Estimated by a model fitted to DFT

Within estimated HSE06, Mn on Hf's site next to interstitial O in baddeleyite-type HfO2 is found to have a binding energy (positive if they attract) (Mn_Hf(+1) + O_i(+2) → Mn_Hf–O_i(+3)) of -0.11 eV.